- orthorhombic IrPt3Sn2(114) slab in Pmmm, no. 47: ML-DFT (r2SCAN) work function 4.92 eV
- cubic Ga3Hf3Ru8Bi2(100) slab in Pm-3m, no. 221: ML-DFT-PBEsol work function 4.04 eV
- rhombohedral La2Mg2Cu3Zn12(01-12) slab in R-3m, no. 166: ML-DFT (r2SCAN) work function 3.66 eV
- tetragonal LaW4Zn2B4(102) slab in I-42m, no. 121: ML-DFT (r2SCAN) work function 3.89 eV